β-(Al0.375Ga0.625)2O3/β-Al0.5In0.25Ga1.25O3 heterojunction on β-Ga2O3(−201)
functional: an ML model of a dielectric-dependent hybrid + spin-orbit coupling
remark: this method failed a lab check
valence band discontinuity ΔEv (positive if higher in β-Al0.75Ga1.25O3): -0.3 eV

β-Al1.5In0.5O3/β-Al0.25In0.25Ga1.5O3 on β-Al1.25Ga0.75O3(010)
functional: an ML model of a dielectric-dependent hybrid + spin-orbit coupling
remark: this method failed a lab check
valence band discontinuity ΔEv (positive if higher in β-Al1.5In0.5O3): -0.2 eV

LaAl0.75Lu0.25O3/Ba0.5Sr0.5TiO3 on SrZr0.25Ti0.75O3(001)
functional: an ML model of a dielectric-dependent hybrid + spin-orbit coupling
remark: this method failed a lab check
valence band discontinuity ΔEv (positive if higher in LaAl0.75Lu0.25O3): -0.1 eV

K0.5Na0.5NbO3/Sr0.5Pb0.5HfO3 heterojunction on SrZr0.25Ti0.75O3(001)
functional: an ML model of a dielectric-dependent hybrid + spin-orbit coupling
remark: this method failed a lab check
valence band discontinuity ΔEv (positive if higher in K0.5Na0.5NbO3): -0.9 eV

CaSn0.5Ge0.5O3/LaGaO3 heterojunction on SrTiO3(001)
functional: an ML model of a dielectric-dependent hybrid + spin-orbit coupling
remark: this method failed a lab check
valence band discontinuity ΔEv (positive if higher in CaSn0.5Ge0.5O3): -0.5 eV

β-Al0.75In0.5Ga0.75O3/β-(Al0.375Ga0.625)2O3 heterojunction on β-Al0.5Ga1.5O3(001)
functional: an ML model of a dielectric-dependent hybrid + spin-orbit coupling
remark: this method failed a lab check
valence band discontinuity ΔEv (positive if higher in β-Al0.75In0.5Ga0.75O3): 0.2 eV

PbSn0.25Ti0.75O3/CaZrO3 on YLuO3(001)
functional: an ML model of a dielectric-dependent hybrid + spin-orbit coupling
remark: this method failed a lab check
valence band discontinuity ΔEv (positive if higher in PbSn0.25Ti0.75O3): 1.3 eV

β-(In0.125Ga0.875)2O3/β-(Al0.625Ga0.375)2O3 heterojunction on β-AlGaO3(001)
functional: an ML model of a dielectric-dependent hybrid + spin-orbit coupling
remark: this method failed a lab check
valence band discontinuity ΔEv (positive if higher in β-In0.25Ga1.75O3): 0.3 eV